Estimates, from a fitted model

# ML-estimated band-gap energy [electronvolts]; ML-estimated formation energy [eV/atom]; ML-estimated compression modulus [GPa]; ML-estimated highest zone-centre phonon frequency [cm⁻¹]; ML-estimated Debye temperature θ_D [kelvin]
Ga1.87Cu0.13S2.9: 2.60 -0.9 51 410 310
La2ZnS4: 2.74 -2.0 64 350 280
H10AuClO6: 3.08 -0.8 22 3300 270
Ge0.7Hf0.3S2: 2.37 -0.8 23 440 230
AlVTe1.85Ti0.15O8: 2.79 -2.0 51 960 400
ZnH8Ge2S2N2O4: 4.29 -0.9 26 2800 320
HfSi0.95Sn0.05Te4: 0.75 -0.59 29 360 170
Ta2Mn3.88Co0.12O9: 3.34 -2.6 150 800 420
BiI0.68Br0.32: 0.15 -0.38 19 140 100
Na6In10Ge3S24: 2.96 -0.9 28 410 220
BaCa1.6Sr0.4C2O6F2: 6.55 -2.9 64 1500 400
NaFe2TaO6: 1.98 -2.3 160 780 500
Hg2GdInSe5: 1.51 -0.9 42 220 160
CuIn0.46Al0.54Se2: 1.69 -0.66 64 360 250
TiAgS2: 0.70 -1.0 76 390 270
Ir2Hg3S4: 1.28 -0.28 70 390 170
AgCdSbO3: 2.53 -1.1 57 620 220
Cu1.72Cd1.16Sn0.99Se3.92Ba0.08: 1.11 -0.49 53 230 210
Rb5V5Se12: 0.62 -1.0 23 350 160
Sn0.48Co0.52O2: 1.60 -1.4 180 760 530
Tb6Ca(SiSe7)2: 1.98 -1.7 62 400 240
Tl2InAlSe4: 1.59 -0.69 27 370 160
RbF2: 3.44 -2.0 22 470 180
Li0.93Ag0.07AlSe2: 3.76 -1.2 42 420 270
Ni2SbS1.69Te0.31I3: 1.14 -0.34 25 380 160
Cs4CdCl6: 5.46 -2.1 14 220 140
GdPSe2O (P4/nmm, no. 129): 1.61 -1.7 53 710 230
LaMg2H7Ca: 2.80 -0.49 54 1300 510
CuSe4P0.3Sb0.7: 1.17 -0.17 26 390 180
MgTa1.2Sb0.8O6 (Pbcn, no. 60): 4.26 -2.7 170 860 510
Pr4Ti(SO)4: 1.20 -3.0 90 570 320
Li0.01Ag0.99GaO2: 2.55 -1.5 170 680 370